Estimated by a model fitted to DFT

compound & symmetry & case & method & result \\
\hline
alpha-Al2O3 & R-3c & interstitial Cu next to interstitial Cu & estimated HSE06 hybrid DFT & binding energy of the complex ($\mathrm{Cu_{i}}^{•}$ + $\mathrm{Cu_{i}}^{••}$ → ($\mathrm{Cu_{i}}$–$\mathrm{Cu_{i}}$)$^{•••}$, energy cost of separating the pair) -0.32 eV \\
wurtzite ZnO & - & Mo–Sr complex ($\mathrm{Mo_{Zn}}$–$\mathrm{Sr_{Zn}}$) & ML-estimated HSE06 hybrid DFT & binding energy of the complex ($\mathrm{Mo_{Zn}}^{•}$ + $\mathrm{Sr_{Zn}}^{×}$ → ($\mathrm{Mo_{Zn}}$–$\mathrm{Sr_{Zn}}$)$^{•}$, energy cost of separating the pair) 0.04 eV \\